Task: estimate the ML-r2SCAN+rVV10 result for non-crystalline Si<sub>46</sub>C<sub>25</sub>N<sub>19</sub>H<sub>10</sub> (2.263 g/cm3) (remark: a learned potential made the glass).
Answer: modulus of elasticity 153 GPa

Task: estimate the ML-DFT (r2SCAN) result for the (0001) surface of Y2CO [R-3m] (from the bulk band edges).
Answer: VBM depth below vacuum 3.8 eV

Q: What does ML-DFT (r2SCAN) give for Zr<sub>2</sub>Ti<sub>2</sub>Sn<sub>3</sub> [P-6]?
A: The predicted band gap E<sub>g</sub> is 0.0 eV.

Task: estimate the ML-r2SCAN with HSE06 band edges result for Mg on Sc's site in Sc2(CO3)3 [I213] (remark: further charges may be stable).
Answer: acceptor ionization energy (−1/0) 2.0 eV

Q: What does ML-DFT (r2SCAN) give for non-crystalline Hf<sub>0.46</sub>Ti<sub>0.25</sub>Zr<sub>0.15</sub>Mg<sub>0.14</sub>O<sub>0.93</sub>N<sub>0.62</sub> (remark: a learned potential made the glass)?
A: The ε<sub>s</sub> is 25.

Task: estimate the ML-DFT (r2SCAN) result for a-Fe<sub>56</sub>Ni<sub>28</sub>B<sub>16</sub> (at.%) (remark: a learned potential made the glass; the modulus is about 15% above a fully relaxed glass's).
Answer: modulus of elasticity 152 GPa

Task: estimate the ML-DD-r2SCANH with spin-orbit coupling result for Li3SrYSiN4 [C2/m].
Answer: predicted band gap E<sub>g</sub> 3.5 eV

Task: estimate the ML-r2SCAN+rVV10 result for Tl<sub>8</sub>HgS<sub>4</sub> [R-3m].
Answer: formation energy from the elements -0.3 eV per atom

Task: estimate the ML-DFT (r2SCAN) result for PtSnO [Aem2].
Answer: formation energy from the elements -1.0 eV per atom

Q: What does ML-DFT (r2SCAN) give for Ru<sub>3</sub>Pt on top of a-Al<sub>2</sub>O<sub>3</sub> (remark: a learned potential made the glass)?
A: The unrelaxed W<sub>sep</sub> is 1.5 J/m2.

Task: estimate the ML-DFT (r2SCAN) result for Mo<sub>3</sub>BiPO [P2<sub>1</sub>/m].
Answer: formation energy from the elements -0.6 eV per atom

Q: What does ML-HSE06 on a learned potential's paths give for vacancy-mediated barium self-diffusion in Ba<sub>3</sub>W<sub>2</sub>O<sub>9</sub> [C2/c] (ion charge: 2, path: the easiest)?
A: The diffusion barrier is 1.0 eV.

Q: What does ML-r2SCAN+rVV10 give for Nb(110) on WSi-ended W5Si3(110) (W5Si3 structure) (remark: this method failed a lab check)?
A: The work of separation is 4.7 J/m2.

Task: estimate the ML model of a learned potential result for amorphous Ge37Sb20As8Se35.
Answer: specific mass 5.0 g/cm3

Task: estimate the ML-r2SCAN+rVV10 result for P-6m2 MoP(10-11) on P63/mmc InSe(0001) (remark: this method failed a lab check).
Answer: work of separation 1.0 J/m2

Task: estimate the ML-r2SCAN+U on a learned potential's paths result for vacancy-mediated oxygen self-diffusion in Sn<sub>4</sub>Mn<sub>3</sub>O<sub>10</sub> [Cmce] (ion charge: -2, path: the easiest).
Answer: diffusion barrier 0.7 eV